Values estimated by a neural network for materials that may not exist (not first-principles results).

[ML-r²SCAN] cubic Nb6RhIr [Pm-3]: volume = 17 Å³ per atom
[ML-r²SCAN+U shifted to the HSE06 gap] triclinic SrLu(PO4)2 [P-1]: refractive index at 589 nm = 1.8
[ML-r²SCAN] orthorhombic Ca3Ti3O8 [Cmmm]: volume = 12 Å³ per atom
[ML-r²SCAN+rVV10] monoclinic C12H8MnN8 [P21]: mean sound speed = 2.0 km/s
[ML-r²SCAN] hexagonal Y2ZnZr3 [P63/mmc]: absorption of a small sphere in water (700 to 1350 nm) = 4.8 μm²/μm³
[ML-r²SCAN] tetragonal ScBi2O4Cl [P4/mmm]: vibrational free energy (1000 K) = -293 meV/atom
[ML-r²SCAN] triclinic NbIO5 [P-1]: cohesive energy = 4.8 eV/atom
[ML-r²SCAN+rVV10] trigonal Cs3Na3Y3NbSeBr18 [P3]: distance to the next valence band = 0.00 eV
[ML-r²SCAN] monoclinic Sr2HfMg2Ge3O16 [P21/c]: minimum lattice thermal conductivity = 1.2 W/(m K)
[ML-r²SCAN+rVV10] tetragonal AuGa2Se4 [I-4]: lowest plasmon = 10 eV
[ML-r²SCAN+U] monoclinic Ba2Ni(PO4)2 [P21/c], at 300 kelvin: median speed (heat carriers) = 2.4 km/s
[ML-r²SCAN with HSE06 band edges] triclinic SrWON2 [P1], H interstitial (remark: further charges may be stable): transition level below conduction band (+1/0) = 0.0 eV
[ML-r²SCAN] tetragonal PtNiP [P4/nmm]: elastic constant (C66) = 54 GPa
[ML-r²SCAN+SOC] Si3Ag2Ge2Au2Se12 [P-3m1]: valence spin splitting = 0.0 meV
[ML-r²SCAN+rVV10] Re (0001) (P63/mmc) on top of SrF2 (110) (Fm-3m): interface dipole = 2.4 eV
[ML-r²SCAN] tetragonal Zr4Ni2CN [P-421m]: cohesive energy = 6.5 eV/atom
[ML-r²SCAN+rVV10] CsLaTeS [R3m]: electron density of states mass = 1.3 m_e
[ML-r²SCAN] hexagonal Mg14SnSb [P-6m2]: density = 2.7 g/cm³
[ML-r²SCAN] IrPdP [P4/nmm]: permittivity at 633 nm (ε2) = 21
[ML-r²SCAN] La4IrCu [P21/m]: interband ε2 (0.75 eV) = 57
[ML-r²SCAN shifted to the HSE06 gap] monoclinic K2Li2ThS4 [C2/m]: onset of direct absorption at 10 per μm = 4.2 eV
[ML-HSE06] Ba3ZrO5 [P63/mmc]: estimated least direct gap = 3.7 eV
[ML-HSE06, on the structure from r²SCAN+U, of the electrons alone, at long wavelengths] hexagonal TmFeO3 [P63cm]: refractive index = 2.1
[ML-r²SCAN shifted to the HSE06 gap] triclinic Pr13Gd3O24 [P1]: refractive index at long wavelengths = 1.9
[ML-r²SCAN shifted to the HSE06 gap] trigonal NaAgTiF6 [P-31c]: estimated onset above band gap = 0.01 eV
[ML-r²SCAN] orthorhombic Rh2PdGa [Pmn21]: daylight through a 10 nm film = 18 %
[ML-r²SCAN+rVV10] AgInS2 (101) (I-42d) on top of GeO2 (110) (P42/mnm): shortest distance across = 2.2 Å
[ML-r²SCAN and HSE06] trigonal Ca2Fe(CN)6 [P-31m]: refractive index = 1.7
[ML-r²SCAN+rVV10] triclinic Ga2SiSeS2 [P-1]: mean sound speed = 2.1 km/s
[ML-r²SCAN] Zr8Sc3Ti3Ga3Si4B3 [P-62m] (remark: probably metallic, and in good metals electrons carry most of the heat): minimum lattice thermal conductivity = 1.2 W/(m K)
[ML-r²SCAN+U] triclinic ZnVF6 [P-1]: estimated least direct gap = 1.4 eV
[ML-r²SCAN+rVV10] orthorhombic NaSr4Ag3I3Cl9 [Pmm2]: estimated least direct gap = 3.2 eV